Surrogate-model predictions

ML-estimated r2SCAN gives migration of the Lu_{Hf}–V_{Hf} pair in monoclinic HfO2 (q = -5) a migration barrier of 2.85 eV.